Rough figures, taken from calculations and perturbed at random

diamond cubic Si (space group Fd-3m), Pd_Si substitutional defect directly beside a single H interstitial by approximate HSE06 → pair binding energy at total charge +1 1.86 eV